According to ML-r²SCAN with HSE06 band edges, the ScB₁₂/SiGe(110) contact (remark: this method failed a lab check) has an electron barrier of 0.6 eV.

At the ML-r²SCAN with HSE06 band edges level, the TiC/Ge(110) contact (remark: this method failed a lab check) shows an electron barrier of 0.5 eV.

At the ML-r²SCAN with HSE06 band edges level, the TiZn₂/3C-SiC(110) contact (remark: this method failed a lab check) shows an electron barrier of 0.4 eV.

At the ML-r²SCAN with HSE06 band edges level, the Nb₂AlC/Si(110) contact, with segregated B (remark: this method failed a lab check) shows an electron barrier of 0.4 eV.